Estimates from a network trained on simulations (not simulated directly):

crystal & method & remark & ΔV_th [V] \\
\hline
a-SiO2/(Sc,Na)O_x/a-HfO2 (Sc:Na = 50:50 in the interlayer) & ML-DFT (r2SCAN) & a learned potential made the glass; this method failed a lab check; the HfO2 is largely crystalline & -0.963 \\
a-SiO2/(Dy,Ge)O_x/a-HfO2 (Dy:Ge = 75:25 in the interlayer) & ML-DFT (r2SCAN) & a learned potential made the glass; this method failed a lab check; the HfO2 is largely crystalline & -0.312 \\